LaSn3 on BAs(001) was studied in ML-r2SCAN with HSE06 band edges (remark: this method failed a lab check), where its barrier height ΦBn equals 1.22 eV.
The (0 0 1) surface plane of CdHfO3·H2O (Amm2) (from the bulk band edges) was studied in ML-DFT-r2SCAN, where its E_vac − E_VBM equals 5.38 eV.
Within ML-DFT-r2SCAN, VB on ZnO(000-1) is found to have a specific interfacial energy of 0.01 J/m^2.
Au6GeSn (Pmm2) was studied in ML-DFT-r2SCAN, where its formation enthalpy equals 0.05 eV/atom.
Within ML-DFT-r2SCAN, the (0001) surface plane of HfMoTe2Se2 (P-3m1) is found to have a meta-GGA (r2SCAN) adsorption energy for *H of 0.82 eV.
Ca5Zn (Pmma) was studied in ML-DFT-r2SCAN, where its predicted energy band gap equals 0.00 eV.
Within an ML model of the study of adsorption in HSE06 (starting from r2SCAN+rVV10's structures), the (1 0 2) surface plane of Ag2MgAlSe4 (I-4) is found to have a HSE06-calculated oxygen adsorption energy ΔE_O of 1.23 eV.
The (130) surface of CdAl4As4Se (Imm2) was studied in ML-RPBE, where its ΔE_COOH* (RPBE) equals -0.11 eV.
Within ML-r2SCAN+rVV10, Mo(110) on BaF2(110) (fluorite structure) (remark: this method failed a lab check) is found to have a work of separation W_sep of 0.55 J/m^2.
Within ML-DFT-HSE06, a Nb self-interstitial (Nb_i) in NbAsO4 (Pna21) (remark: further charges may be stable) is found to have a (0/-) thermodynamic transition level above the valence band edge of 3.34 eV.
Within ML-r2SCAN+rVV10, a-Hf-Mg-B-O (cation ratio Hf:Mg:B = 60:37:3) (remark: a learned potential made the glass) is found to have an elastic modulus (E) of 142 GPa.
Within an ML model of the study of a defect (r2SCAN, against HSE06's band edges), Br in an interstitial position (Br_i) in ordered CuInSe0.5S1.5 (C2) (remark: further charges may be stable) is found to have a defect formation energy E_f (EF at midgap, most favorable chemical potentials) of 3.09 eV.